According to ML-r²SCAN, triclinic PbRhTaSr5O10 (P1, No. 1) has a shear modulus of 53 GPa.
According to ML-r2SCAN+rVV10, amorphous Si37Y16S26Se21 (remark: a learned potential made the glass) has a Young's modulus of 43.2 GPa.
According to ML-r²SCAN, the point defect V_N^0 in rhombohedral Mo3N2 (R-3m, No. 166) (N-rich) has a formation energy of 1.75 eV.
At the ML-HSE06 level, triclinic WY7Si8O28 (P1, No. 1) shows an estimated band gap of 2.85 eV.